Estimates, from a fitted model

# ML-estimated lattice constant [Å]; ML-estimated atomic volume Ω [Å³]
Y2SbO2 (I4/mmm) is 3.826 19.41
Sb₃S₂F₄ (I4/mmm, #139) is 5.833 20.0
KZnP₃S₆ (P31c, #159) is 10.28 24.0
RbGa₆H₆ (Fm-3, #202) is 11.74 16.68
Ba₇SnAs₄Br₆ (P2₁3, #198) is 10.79 35.4
LiHSe (P4₂/mbc, #135) is 5.037 17.83
PrAl₈Si₀.₃₇Au₄.₆₃ (P4/mmm, #123) is 6.71 17.76
CrScGe (P4/nmm, #129) is 3.922 16.83